Approximate values from a learned model for known or invented materials.

ML-r²SCAN run on Ba3Y2Hf2Si16N28 [C2] finished: shear modulus = 107 GPa
ML-r²SCAN+rVV10 with HSE06 band edges run on R-3c TeO3(0001) contacted by Fm-3m Cu(110) (remark: this method failed a lab check) finished: electron barrier = -0.14 eV
ML-GGA-PBEsol run on Cr3GeB4 [Pmmm] finished: energy of formation = -0.32 eV/atom
ML-r²SCAN run on amorphous Ni51Zr23P26 (remark: a learned potential made the glass) finished: density = 7.20 g/cm³
ML-r²SCAN run on LaInN2 [Pnma] finished: predicted band gap = 1.12 eV
ML-vdW-DF3-opt2 run on Cs4ICl [R-3m] finished: predicted band gap = 0.00 eV
ML-r²SCAN+rVV10 run on Cr(110) on Ga-ended Ti2GaC(0001) (211 MAX structure) (remark: this method failed a lab check) finished: work of separation = 3.63 J/m²
ML-r²SCAN with HSE06's shift run on amorphous La52Ti48 oxynitride with 18% N (remark: a learned potential made the glass; this method failed a lab check) finished: predicted Tauc gap = 3.67 eV
ML-r²SCAN+U run on Ba4Ca3WO12 [P4/mmm] finished: mean electron mass = 1.38 m_e
ML-r²SCAN run on Li2SnS2 [Cmc21], at 300 K finished: isotopically pure lattice thermal conductivity = 2.29 W/(m K)
ML-HSE06 run on amorphous Si0.57Y0.43O1.148N0.425 (remark: a learned potential made the glass) finished: predicted gap with tail states = 4.53 eV
ML-r²SCAN+rVV10 with HSE06 band edges run on ZnBeTe2 [Cm], point defect V_Te, in the growth that favours it most (remark: further charges may be stable) finished: formation energy with Fermi level in mid gap = 2.50 eV
ML-r²SCAN with HSE06 band edges run on GaN(10-10) contacted by PdCu3 (remark: this method failed a lab check) finished: electron barrier = 1.48 eV
ML-r²SCAN+U run on Cu2MgV2O8 [P-1] finished: shear modulus = 42.1 GPa
an ML model of the study of adsorption in HSE06+D4 (starting from r²SCAN's structures) run on Ta2V3W6 [C2/m], (11-1) slab finished: adsorption energy of O by HSE06+D4 = -2.62 eV
ML-r²SCAN+rVV10 run on As2Te2S [R-3m] finished: static permittivity = 204